Values estimated by a neural network for real and hypothetical materials (not simulated directly).

Calculations on tetragonal Mn2O6SiSn (I4_1/acd, tetragonal) with ML-r2SCAN+U yield a formation energy of -2.32 eV/atom.